Machine-learning estimates, not calculations

According to ML-r²SCAN+rVV10, Cu<sub>3</sub>NbS<sub>4</sub> (110) (P-43m) with a TmAu (100) (Pm-3m) overlayer (remark: this method failed a lab check: work of separation) has a work of separation of 2.01 J/m². At the ML-r²SCAN+rVV10 level, Pnma SrNbO3(010) on Fm-3m Al(110) shows a work of separation of 1.91 J/m². At the ML-r²SCAN+rVV10 level, Ge<sub>2</sub>As<sub>2</sub>Te<sub>5</sub> (0001) (P-3m1) with a RbYS<sub>2</sub> (0001) (R-3m) overlayer shows a work of separation of 0.26 J/m². At the ML-r²SCAN+rVV10 level, Pm-3m MgPd(111) on I41/a CaWO4(112) (remark: this method failed a lab check: work of separation) shows a work of separation of 0.9 J/m². At the ML-r²SCAN+rVV10 level, P21/m Ir4Si5(100) on Pnma CuSbS2(001) (remark: this method failed a lab check: work of separation) shows a work of separation of 1.5 J/m². At the ML-r²SCAN+rVV10 level, Fm-3m ThGe(100) on I-42d CdSiAs2(101) (remark: this method failed a lab check: work of separation) shows a work of separation of 1.03 J/m². At the ML-r²SCAN+rVV10 level, V<sub>2</sub>AlC (0001) (P6<sub>3</sub>/mmc) with a Cu (111) (Fm-3m) overlayer shows a work of separation of 4.32 J/m². According to ML-r²SCAN+rVV10, MoN (10-10) (P6<sub>3</sub>mc) with a NbIr (101) (P4/mmm) overlayer has a work of separation of 4.03 J/m². At the ML-r²SCAN+rVV10 level, TaON (100) (P2<sub>1</sub>/c) with an InPO<sub>4</sub> (011) (Cmcm) overlayer shows a work of separation of 1.44 J/m². According to ML-r²SCAN+rVV10, ScRh<sub>3</sub> (110) (Pm-3m) with a Co (0001) (P6<sub>3</sub>/mmc) overlayer has a work of separation of 3.75 J/m². According to ML-r²SCAN+rVV10, I4/mcm W5Si3(110) on P6/mmm HfB2(10-11) has a work of separation of 3.66 J/m². At the ML-r²SCAN+rVV10 level, Cu<sub>3</sub>Sn (100) (Pmmn) with a Ti (10-10) (P6<sub>3</sub>/mmc) overlayer shows a work of separation of 3.44 J/m². According to ML-r²SCAN+rVV10, TaS<sub>2</sub> (0001) (P6<sub>3</sub>/mmc) with a ZrRh<sub>3</sub> (110) (Pm-3m) overlayer has a work of separation of 2.27 J/m². According to ML-r²SCAN+rVV10, LaMg<sub>2</sub> (110) (Fd-3m) with a BaNb<sub>7</sub>O<sub>9</sub> (001) (P4/mmm) overlayer has a work of separation of 1.89 J/m². According to ML-r²SCAN+rVV10, ZrGe<sub>2</sub> (010) (Cmcm) with a TbHg (110) (Pm-3m) overlayer has a work of separation of 2.45 J/m². According to ML-r²SCAN+rVV10, LiTl (110) (Pm-3m) with a Ta<sub>2</sub>Ni (110) (I4/mcm) overlayer has a work of separation of 2.48 J/m².